Surrogate-model predictions for materials that may not exist (not first-principles results):

Calculations on the AgNbO$_6$SrTi (1 0 0) surface in F$\bar{4}$3m with ML-DFT-r2SCAN yield a surface energy of 1.05 J/m².
Calculations on the N$_2$Ni$_3$ (1 1 1) surface in Ia$\bar{3}$ with ML-DFT-r2SCAN yield a surface energy of 1.17 J/m².
With ML-r2SCAN+rVV10, we obtain for the F$_6$Se (0 1 1) surface in Pnma a surface energy of 0.11 J/m².
Calculations on the (111) surface of CrSb15Br48 in Cm with ML-r2SCAN+rVV10 yield a surface energy of 0.16 J/m².
Calculations on the In$_2$Sb$_2$TeZn (0001) surface in P3m1 with ML-r2SCAN+rVV10 yield a surface energy of 0.42 J/m².
With ML-r2SCAN+rVV10, we obtain for the Fe$_2$Na$_3$S$_4$ (1 0 0) surface in Pnma a surface energy of 0.49 J/m².
With ML-DFT-r2SCAN, we obtain for the Ir$_3$Mn (1 0 0) surface in P4$_2$/mnm a surface energy of 2.74 J/m².
Calculations on the (10-3) surface of Nd3GdAl4O12 in Pm with ML-DFT-r2SCAN yield a surface energy of 1.61 J/m².
With ML-DFT-r2SCAN, we obtain for the Nb$_2$S$_9$Sb$_2$Sr (1 0 5) surface in I4/mmm a surface energy of 0.16 J/m².
Calculations on the Pt$_3$Se$_4$Sn$_4$ (1 0 $\bar{1}$) surface in P1 with ML-r2SCAN+rVV10 yield a surface energy of 0.84 J/m².
With ML-r2SCAN+rVV10, we obtain for the Cl$_4$P$_2$ ($\bar{1}$ 1 1) surface in P$\bar{1}$ a surface energy of 0.11 J/m².
Calculations on the BaPt$_5$Sn (1 0 0) surface in P4/mmm with ML-DFT-PBEsol yield a surface energy of 0.81 J/m².
With ML-DFT-r2SCAN, we obtain for the BCZr$_4$ (1 0 1) surface in Imma a surface energy of 1.96 J/m².
With ML-r2SCAN+rVV10, we obtain for the BO$_6$Sb$_3$ (0 1 2) surface in P2$_1$ a surface energy of 0.33 J/m².
With ML-DFT-r2SCAN, we obtain for the C$_6$Pb$_2$Zr$_7$ (10$\bar{1}$2) surface in P$\bar{3}$m1 a surface energy of 1.63 J/m².
With ML-DFT-r2SCAN, we obtain for the Ge$_4$Ni$_5$Sr$_2$ (0 1 1) surface in Fmmm a surface energy of 1.03 J/m².
Calculations on the C$_4$Nb$_4$W (1 1 1) surface in C2/m with ML-r2SCAN+rVV10 yield a surface energy of 2.54 J/m².
Calculations on the CaCoNi$_2$Si$_2$Zn$_4$ (0 1 3) surface in Amm2 with ML-DFT-PBEsol yield a surface energy of 1.45 J/m².
With ML-r2SCAN+rVV10, we obtain for the (0001) surface of W2Se3S in R3m a surface energy of 0.18 J/m².
Calculations on the B$_6$SiTa$_2$Zr$_2$ (0001) surface in P$\bar{6}$m2 with ML-DFT-r2SCAN yield a surface energy of 2.48 J/m².
With ML-r2SCAN+rVV10, we obtain for the BiSeTe (3 1 $\bar{1}$) surface in C2/m a surface energy of 0.35 J/m².
With ML-DFT-r2SCAN, we obtain for the (310) surface of Ba3Bi2O6 in I4/mmm a surface energy of 0.43 J/m².
With ML-r2SCAN+rVV10, we obtain for the Cd$_4$S$_3$Se (1 0 0) surface in Pmm2 a surface energy of 0.56 J/m².
Calculations on the (130) surface of InGa4As5 in I-4 with ML-DFT-r2SCAN yield a surface energy of 0.75 J/m².